Cmcm TiSi2(021) on I-42d AgGaS2(110) was studied in ML-r2SCAN+rVV10 with HSE06 band edges (remark: this method failed a lab check), where its electron barrier equals 0.53 eV.

Within ML-r2SCAN+rVV10 with HSE06 band edges, FeCo(110) deposited on SrO(100) (remark: this method failed a lab check) is found to have an electron barrier of 1.91 eV.

Sb(0001) deposited on AlSb(100) was studied in ML-r2SCAN+rVV10 with HSE06 band edges (remark: this method failed a lab check), where its electron barrier equals 1.11 eV.

Within ML-r2SCAN+rVV10 with HSE06 band edges, Zr2Si(001) deposited on RbLaS2(10-14) (remark: this method failed a lab check) is found to have an electron barrier of 0.31 eV.

Hf2S(0001) deposited on MnO(100) was studied in ML-r2SCAN+rVV10 with HSE06 band edges (remark: this method failed a lab check), where its electron barrier equals 0.63 eV.

HoTe(100) deposited on FeP2(101) was studied in ML-r2SCAN+rVV10 with HSE06 band edges (remark: this method failed a lab check; 4f levels left out), where its electron barrier equals 0.84 eV.

Within ML-r2SCAN+rVV10 with HSE06 band edges, TaP(001) deposited on Ca2V2O7(101) (remark: this method failed a lab check) is found to have an electron barrier of 0.64 eV.

Im-3m V(110) on P4/nmm SrHBr(001) was studied in ML-r2SCAN+rVV10 with HSE06 band edges (remark: this method failed a lab check), where its electron barrier equals 1.13 eV.